Estimates, from a fitted model

Columns: ML-estimated Debye temperature [kelvin]; ML-estimated thermal conductivity [W/(m K)]; ML-estimated atomic volume [Å³/atom]
Nb₄PNi: 410, 12.3, 15.61
Rh₃Sr: 260, 20.1, 17.93
Ga₄Cu₄Tm₃ (C2/m, monoclinic): 310, 23.1, 17.22
BiSmTe: 200, 12.5, 29.9
Ti₁.₁Ni₂Sn₁.₉: 320, 5.6, 16.48
Au₃Pd₂Ce: 210, 25.3, 18.77
SrGa₀.₅₆Al₀.₄₄Ge: 280, 11.8, 25.0
CrV₃S₆: 410, 2.37, 16.34
V₂LaAs₂: 310, 5.9, 18.99
TaGeS2: 270, 17.4, 18.74
Ti₅PB₂: 650, 22.9, 13.04
Ir₃Sb₁₄: 250, 3.39, 25.4
Ag₃Tb₂NaS₅: 240, 0.77, 21.6
GePdSe3: 180, 4.53, 24.1
GdPd₂B₂ (I4/mmm, tetragonal): 290, 16.7, 13.84
FeZn₂VO₆ (Fm-3m, cubic): 450, 3.01, 11.44